Approximate values from a learned model for real and hypothetical materials.

formula & space group & theory & reflectivity at 633 nm [%] \\
\hline
monoclinic SrHf$_7$Sc$_7$Pb$_7$ & C2/m, No. 12 & ML-DFT-r2SCAN & 48.9 \\
TiHf3B & Pn-3 & ML-DFT-r2SCAN & 53.5 \\
orthorhombic LaY$_3$SiGe$_3$Pd$_4$ & Pmm2, No. 25 & ML-DFT-r2SCAN & 46.2 \\
rhombohedral Mg$_{12}$Zn$_6$Ir & R-3, No. 148 & ML-DFT-r2SCAN & 78.9 \\
Fe2CuAg2SnPt9 & Cmm2 & ML-DFT-r2SCAN & 64.6 \\
AgCr & I41/amd & ML-DFT-r2SCAN & 56.9 \\
ScHf2As4Ti & P4/mmm & ML-DFT-r2SCAN & 38.7 \\
monoclinic TiPd$_4$B & C2/m, No. 12 & ML-DFT-r2SCAN & 54.5 \\
rhombohedral Sc$_2$Au$_2$Ca$_{15}$ & R-3m, No. 166 & ML-DFT-r2SCAN & 72.4 \\
orthorhombic Ag$_3$Pt & Pmmm, No. 47 & ML-DFT-r2SCAN & 64.2 \\
hexagonal YZrNi$_2$P$_2$ & P6$_3$/mmc, No. 194 & ML-DFT-r2SCAN & 42.0 \\
hexagonal Ti$_3$Cu$_4$Sn$_4$Ge$_2$Au$_3$ & P-62m, No. 189 & ML-DFT-r2SCAN & 57.8 \\
monoclinic Pd$_3$PtTi$_2$ & P2$_1$/m, No. 11 & ML-DFT-r2SCAN & 54.0 \\
tetragonal RhCu$_6$Mg & P4/mmm, No. 123 & ML-DFT-r2SCAN & 66.8 \\
hexagonal PtZr$_3$N$_2$ & P6$_3$/mmc, No. 194 & ML-DFT-r2SCAN & 62.4 \\
LiSn4Se5 & Pmma & ML-r²SCAN+rVV10 & 46.3 \\